Neural-network predictions for known or invented materials (not first-principles results).

Calculations on Y9Tl2In7Au3 (space group R3, #146) with ML-r²SCAN yield a hydrostatic bulk modulus of 67 GPa.
Calculations on Sr3LaFe2Mo2O12 (space group P-4, #81) with ML-r²SCAN yield a hydrostatic bulk modulus of 170 GPa.
Calculations on WMn2B4 (space group Immm, #71) with ML-r²SCAN yield a hydrostatic bulk modulus of 275 GPa.
With ML-r²SCAN, we obtain for BaMn2Si2 (space group I4/mmm, #139) a hydrostatic bulk modulus of 55 GPa.
Calculations on Ir2NiPt3Sn4 (space group P-4m2) with ML-r²SCAN yield a hydrostatic bulk modulus of 168 GPa.
Calculations on Mn2RhAl4 (space group P2/m, #10) with ML-r²SCAN yield a hydrostatic bulk modulus of 112 GPa.
Calculations on Sr2CoAgP2 (space group Pm, #6) with ML-r²SCAN yield a hydrostatic bulk modulus of 59 GPa.
Calculations on La3MnAl3Si2 (space group P-62m) with ML-r²SCAN yield a hydrostatic bulk modulus of 71 GPa.
With ML-r²SCAN, we obtain for Ba8Ca2Mg5ScPd2 (space group Pmmm, #47) a hydrostatic bulk modulus of 18 GPa.
Calculations on Zr2SBr2 (space group P6_3/mmc, #194) with ML-r²SCAN yield a hydrostatic bulk modulus of 36 GPa.
With ML-r²SCAN, we obtain for Ca5Ag2Ga (space group I4/mcm, #140) a hydrostatic bulk modulus of 32 GPa.
Calculations on BaCuScSe3 (space group Cmcm, #63) with ML-r²SCAN yield a hydrostatic bulk modulus of 55 GPa.